Estimated by a model fitted to DFT

Q: What does estimated HSE06 hybrid DFT give for Zr interstitial migration in α-quartz silica [P3_221, no. 154] (4+ charge state)?
A: The migration barrier is 1.05 eV.

Q: What does ML-HSE06 hybrid DFT give for Co on Ge's site next to Sc on Ge's site in zinc-blende SiGe [F-43m] (an ordered alloy) (remark: shallow levels aren't counted)?
A: The transition level above valence band (-1/-2) is 1.04 eV.

Task: estimate the surrogate HSE06 hybrid DFT result for B on N's site next to P on B's site in h-BN [P63/mmc] (remark: shallow levels aren't counted).
Answer: transition level above valence band (+1/0) 2.91 eV

Task: estimate the ML-estimated HSE06 hybrid DFT result for the S_N-Co_i associate in GaN (gallium nitride) (remark: shallow levels aren't counted).
Answer: transition level below conduction band (+3/+2) 2.54 eV

Q: What does ML-HSE06 hybrid DFT give for interstitial N next to interstitial Na in C [Fd-3m]?
A: The binding energy (positive if they attract) (Fermi level at the valence band's top) is -0.24 eV.

Q: What does surrogate r2SCAN meta-GGA give for Si interstitial migration in rutile tin dioxide [P4_2/mnm, no. 136] (2+ charge state)?
A: The migration barrier is 1.06 eV.

Task: estimate the ML-HSE06 hybrid DFT result for the Mn_Ga-S_O associate in β-gallium oxide [C2/m, no. 12].
Answer: binding energy (positive if they attract) (Mn_Ga(+1) + S_O(0) → Mn_Ga–S_O(+1)) 0.15 eV

Task: estimate the estimated r2SCAN meta-GGA result for Ni interstitial migration in GaP (gallium phosphide) (2+ charge state).
Answer: migration barrier 0.95 eV

Q: What does estimated HSE06 hybrid DFT give for Sb interstitial migration in monoclinic zirconia [P2_1/c, no. 14] (1+ charge state)?
A: The migration barrier is 2.31 eV.

Task: estimate the ML-HSE06 hybrid DFT result for the Co_i-Cr_i associate in m-hafnium oxide.
Answer: binding energy (positive if they attract) (Co_i(+1) + Cr_i(0) → Co_i–Cr_i(+1)) 0.53 eV

Task: estimate the estimated r2SCAN meta-GGA result for H interstitial migration in rhombohedral lithium tantalate [R3c, no. 161] (1- charge state).
Answer: migration barrier 0.71 eV

Task: estimate the ML-estimated HSE06 hybrid DFT result for the Si_In-Li_i associate in CuAu-type InGaAs2 (compositionally ordered alloy).
Answer: binding energy (positive if they attract) (between neutral defects) -0.4 eV

Q: What does ML-estimated HSE06 hybrid DFT give for the Ag_Si-F_i associate in Si (silicon)?
A: The binding energy (positive if they attract) (Ag_Si(0) + F_i(-1) → Ag_Si–F_i(-1)) is 1.09 eV.

Q: What does ML-predicted HSE06 hybrid DFT give for the Ti_Si-Na_i associate in 4H-silicon carbide [P6_3mc, no. 186]?
A: The binding energy (positive if they attract) (Fermi level at the valence band's top) is 0.35 eV.

Task: estimate the ML-r2SCAN meta-GGA result for Cr interstitial migration in Ge (germanium) (2+ charge state).
Answer: migration barrier 0.63 eV

Task: estimate the surrogate HSE06 hybrid DFT result for the Ti_Zn-Y_Zn associate in ZnO (zinc oxide) (remark: shallow levels aren't counted).
Answer: transition level above valence band (+3/+2) 1.87 eV

Task: estimate the ML-HSE06 hybrid DFT result for the Si_Ga-W_Ga associate in GaAs (gallium arsenide).
Answer: binding energy (positive if they attract) (Si_Ga(+1) + W_Ga(0) → Si_Ga–W_Ga(+1)) 0.07 eV

Q: What does estimated HSE06 hybrid DFT give for Ga on Al's site next to interstitial Fe in α-Al2O3 [R-3c] (remark: shallow levels aren't counted)?
A: The transition level above valence band (+1/0) is 4.88 eV.

Q: What does ML-estimated HSE06 hybrid DFT give for the Sc_Si-V_N associate in sinoite (disilicon dinitride oxide)?
A: The binding energy (positive if they attract) (Fermi level at the valence band's top) is 2.37 eV.

Q: What does ML-predicted HSE06 hybrid DFT give for the Ba_Si-V_N associate in beta-silicon nitride?
A: The binding energy (positive if they attract) (Ba_Si(0) + v_N(+1) → Ba_Si–v_N(+1)) is 4.23 eV.

Q: What does estimated HSE06 hybrid DFT give for Mo on Al's site next to Si on N's site in wurtzite AlN [P63mc] (remark: shallow levels aren't counted)?
A: The transition level above valence band (0/-1) is 4.19 eV.

Task: estimate the ML-predicted HSE06 hybrid DFT result for the Al_In-Ni_i associate in bixbyite indium oxide (remark: shallow levels aren't counted).
Answer: transition level above valence band (+1/0) 2.49 eV

Task: estimate the ML-predicted HSE06 hybrid DFT result for the Ge_Zn-Ge_Zn associate in ZnSe (zinc selenide) (remark: shallow levels aren't counted).
Answer: transition level above valence band (+2/0) 1.46 eV

Q: What does surrogate HSE06 hybrid DFT give for Cr interstitial migration in bulk 2H-tungsten disulfide [P6_3/mmc, no. 194] (neutral charge state)?
A: The migration barrier is 1.07 eV.